Q: What does ML-r2SCAN+rVV10 give for the PdBi2/1L-SnSe contact?
A: The W_ad (unrelaxed) is 0.5 J/m2.

Q: What does ML-r2SCAN+rVV10 give for monolayer GeS on Ga(010)?
A: The W_ad (unrelaxed) is 1.1 J/m2.

Task: estimate the ML-r2SCAN+rVV10 result for the As (01-12)/1L-MoS2 contact.
Answer: W_ad (unrelaxed) 0.4 J/m2

Q: What does ML-r2SCAN+rVV10 give for the Ir (110)/1L-GeSe contact?
A: The W_ad (unrelaxed) is 4.3 J/m2.

Task: estimate the ML-r2SCAN+rVV10 result for the Ni (111)/1L-arsenene contact.
Answer: W_ad (unrelaxed) 1.7 J/m2

Task: estimate the ML-r2SCAN+rVV10 result for monolayer WSSe (S side down) on TiS2.
Answer: W_ad (unrelaxed) 0.3 J/m2

Q: What does ML-r2SCAN+rVV10 give for the Ni (100)/1L-PtTe2 contact?
A: The W_ad (unrelaxed) is 1.9 J/m2.

Task: estimate the ML-r2SCAN+rVV10 result for monolayer SnSe on Re(0001).
Answer: W_ad (unrelaxed) 2.7 J/m2